ML-r2SCAN+rVV10 with HSE06 band edges predicts that the Cl(Te) defect in Pb4Te9 (Pca21, no. 29) (growth conditions most conducive to defect formation) (remark: further charges may be stable) has a charge-state -1 formation energy (E_F at the VB maximum) of 0.99 eV.
ML-r2SCAN+rVV10 with HSE06 band edges predicts that Pm on Ca's site in Ca2SnSe4 (Ama2) (in the growth that favours it most) (remark: further charges may be stable) has a charge-state -1 formation energy (E_F at the VB maximum) of 3.30 eV.
ML-r2SCAN+rVV10 with HSE06 band edges gives the Al(Be) defect in CdBeTe2 (I-42d, no. 122) (growth conditions most conducive to defect formation) (remark: further charges may be stable) a charge-state -1 formation energy (E_F at the VB maximum) of 3.63 eV.
ML-r2SCAN with HSE06 band edges gives W on Nb's site in Ba2GaNbO6 (Fm-3m) (in the growth that favours it most) (remark: further charges may be stable) a charge-state -1 formation energy (E_F at the VB maximum) of 4.76 eV.
ML-r2SCAN with HSE06 band edges predicts that the H(i) defect in B2Mo3O12 (Pbcn, no. 60) (growth conditions most conducive to defect formation) (remark: further charges may be stable) has a charge-state -1 formation energy (E_F at the VB maximum) of 5.85 eV.
ML-r2SCAN with HSE06 band edges predicts that the Be(P) defect in BeCdSn2P4 (I-4, no. 82) (growth conditions most conducive to defect formation) (remark: further charges may be stable) has a charge-state -1 formation energy (E_F at the VB maximum) of 2.71 eV.
ML-r2SCAN with HSE06 band edges predicts that the O(Se) defect in AgBSeS (Cc, no. 9) (growth conditions most conducive to defect formation) (remark: further charges may be stable) has a charge-state -1 formation energy (E_F at the VB maximum) of 3.84 eV.
ML-r2SCAN+rVV10 with HSE06 band edges predicts that the Au(i) defect in BiAuO2 (P21/m, no. 11) (growth conditions most conducive to defect formation) (remark: further charges may be stable) has a charge-state -1 formation energy (E_F at the VB maximum) of 3.76 eV.
ML-r2SCAN+rVV10 with HSE06 band edges predicts that the Co(Te) defect in AgHg2AlTe4 (I-42m, no. 121) (growth conditions most conducive to defect formation) (remark: further charges may be stable) has a charge-state -1 formation energy (E_F at the VB maximum) of 2.82 eV.
ML-r2SCAN with HSE06 band edges gives the Cr(Sn) defect in BeSnAs2 (I-42d, no. 122) (growth conditions most conducive to defect formation) (remark: further charges may be stable) a charge-state -1 formation energy (E_F at the VB maximum) of 1.89 eV.
ML-r2SCAN with HSE06 band edges gives the Ca(Ba) defect in gurimite (Ba3V2O8) (growth conditions most conducive to defect formation) (remark: further charges may be stable) a charge-state -1 formation energy (E_F at the VB maximum) of 5.86 eV.
ML-r2SCAN with HSE06 band edges predicts that the Zr(Y) defect in Y3GaS6 (Cmc21, no. 36) (growth conditions most conducive to defect formation) (remark: further charges may be stable) has a charge-state -1 formation energy (E_F at the VB maximum) of 3.59 eV.